Estimated by a model fitted to DFT

At the estimated HSE06 level, an extra, interstitial sodium atom beside sulfur in place of one oxygen atom in ferroelectric orthorhombic HfO2 (remark: shallow levels aren't counted) shows a transition level above valence band (+7/+5) of 0.7 eV.